# ML estimates for real and hypothetical materials

With ML-r2SCAN meta-GGA, we obtain for Ni2Nb2O7 (Fd-3m) an electronic permittivity by r2SCAN of 6.5.
With ML-HSE06 hybrid DFT, we obtain for potassium pentasulfide (#19) an electronic permittivity of 3.8.
With ML-HSE06 hybrid DFT, we obtain for RbNdS2 (R-3m) an electronic permittivity of 4.4.
With ML-HSE06 hybrid DFT, we obtain for lithium disulfide (#71) an electronic permittivity of 3.9.
Calculations on Mg2CdHgS4 (I-42m) with ML-r2SCAN meta-GGA yield an electronic permittivity of 5.0.
Calculations on BiInP₂S₈ (#15) with ML-r2SCAN meta-GGA yield an electronic permittivity by r2SCAN of 6.4.
Calculations on magnesium chloride (#225) with ML-HSE06 hybrid DFT yield an electronic permittivity of 2.8.
With ML-r2SCAN meta-GGA, we obtain for Mg2Be2Te3Se (Pna21) an electronic permittivity by r2SCAN of 5.7.
With ML-r2SCAN+U and HSE06, we obtain for As₂CoO₆Pd (#31) an electronic permittivity of 4.0.
With ML-r2SCAN meta-GGA, we obtain for strontium pyrovanadate (#2) an electronic permittivity of 3.5.
With ML-HSE06, on the structure from r2SCAN+U, we obtain for H₂O₁₀Sb₂Sc₂Zn (#14) an electronic permittivity in HSE06 of 3.5.
Calculations on Li₂PtS₇Sb₂Si (#5) with ML-HSE06 hybrid DFT yield an electronic permittivity of 7.2.
Calculations on BeGa₈Nb₂NiO₁₈ (#166) with ML-HSE06 hybrid DFT yield an electronic permittivity of 4.3.
Calculations on ZnGaAsTe (R3m) with ML-r2SCAN and r2SCAN+rVV10 yield an electronic permittivity of 10.
With ML-r2SCAN meta-GGA, we obtain for CuGa3PN5 (C2221) an electronic permittivity by r2SCAN of 6.1.
With ML-r2SCAN and r2SCAN+rVV10, we obtain for Ba2In2Ag2TeSe3S16 (P-1) an electronic permittivity of 6.8.